Surrogate-model predictions

compound & space group & case & theory & remark & result \\
\hline
hafnon (hafnium orthosilicate) & - & complex formed by substitutional Mo on the Hf site and interstitial vanadium & ML-predicted HSE & shallow levels aren't counted & transition level below conduction band (+1/0) 2.87 eV \\
Si & Fd-3m & Al migration by the interstitial mechanism, diamond-cubic, charge +3 & ML-estimated r²SCAN & - & migration barrier 1.09 eV \\
anatase TiO2 & I41/amd & Sr on Ti's site next to a vacancy of O & ML-estimated HSE & - & binding energy (positive if they attract) (Sr_Ti(0) + v_O(+2) → Sr_Ti–v_O(+2)) 0.43 eV \\
zinc-blende boron arsenide & - & complex formed by substitutional Ag on the B site and substitutional Si on the As site & ML-predicted HSE & - & binding energy (positive if they attract) (Ag_B(-1) + Si_As(-1) → Ag_B–Si_As(-2)) -0.18 eV \\
GaP (gallium(III) phosphide) & - & complex formed by substitutional S on the P site and substitutional Se on the P site & estimated HSE & shallow levels aren't counted & transition level above valence band (+2/0) 2.18 eV \\
beta-Si3N4 & P63/m & I on N's site next to a vacancy of N & surrogate HSE & - & binding energy (positive if they attract) (between neutral defects) 3.23 eV \\
monoclinic gallia & - & complex formed by substitutional Al on the Ga site and interstitial Cr & estimated HSE & - & binding energy (positive if they attract) (Al_Ga(0) + Cr_i(0) → Al_Ga–Cr_i(0)) 0.02 eV \\
HfO2 (hafnium dioxide) & Pca21, #29 & complex formed by substitutional In on the Hf site and substitutional N on the O site & ML-predicted HSE & - & binding energy (positive if they attract) (In_Hf(-1) + N_O(+5) → In_Hf–N_O(+4)) 1.58 eV \\